ML estimates for known or invented materials.

Q: What does ML-DFT-r2SCAN give for the (101) face of orthorhombic AgY$_2$S [Cmcm]?
A: The specific surface energy is 0.88 J/m^2.

Task: estimate the ML-r2SCAN+rVV10 result for the (001) face of orthorhombic RhCa$_4$ [Cmce].
Answer: E$_{vac}$ − E$_F$ 2.83 eV

Task: estimate the ML-r2SCAN+rVV10 result for TaCs2SF5 [I4mm].
Answer: E$_{form}$ -3.09 eV per atom

Q: What does ML-DFT-PBEsol give for cubic ordered Cu$_4$Se$_{0.5}$S$_{2.5}$ [F$\bar{4}$3m]?
A: The shear modulus is 22.5 GPa.

Q: What does an ML model of a learned potential give for amorphous Sb31Si10Te27Se32?
A: The mass density ρ$_m$ is 4.95 g cm⁻³.

Q: What does ML-r2SCAN+rVV10 with HSE06 band edges give for the 1L-WSe$_2$/Cu(100) interface (remark: this method failed a lab check)?
A: The E$_c$ − E$_F$ at the interface is 0.71 eV.

Task: estimate the ML-DFT-r2SCAN result for a-Ni$_{0.56}$Ta$_{0.3}$Al$_{0.14}$ (remark: a learned potential made the glass).
Answer: ΔE$_f$ -0.22 eV per atom

Task: estimate the ML-DFT-r2SCAN result for cubic CrScCeH$_6$ [Fm$\bar{3}$m] (remark: without LO-TO splitting).
Answer: highest optical phonon frequency at Γ 1528 cm⁻¹

Task: estimate the ML-DFT-r2SCAN result for In5SePd4 [P31c].
Answer: intraband plasma energy at the r2SCAN level 4.63 eV

Q: What does ML-DFT-r2SCAN give for Pd3Pt3B2 [Cmcm]?
A: The E$_{form}$ is -0.24 eV per atom.

Q: What does ML-DFT-r2SCAN give for tetragonal PtNi$_9$Nb$_2$ [P4/mmm]?
A: The E$_{form}$ is -0.20 eV per atom.

Q: What does ML-DFT-HSE06 give for Cl on O's site in CoO2 [P-3m1] (remark: further charges may be stable)?
A: The trap level E$_t$ − E$_v$ (-/0) is 2.00 eV.